| compound | functional | remark | hole barrier from the first layer into the second [eV] |
|---|---|---|---|
| In₀.₁₈₇₅Al₀.₅Ga₀.₃₁₂₅Sb–In₀.₉₃₇₅Al₀.₀₆₂₅As₀.₆₈₇₅P₀.₃₁₂₅ heterointerface on InP(001) | ML-HSE06 with spin–orbit coupling | this method failed a lab check | 0.8 |
| GeSn (Sn content 3.125%)–Al₀.₅₆₂₅Ga₀.₄₃₇₅As₀.₃₇₅P₀.₆₂₅ heterointerface on GaAs(001) | ML-HSE06 with spin–orbit coupling | this method failed a lab check | 1.2 |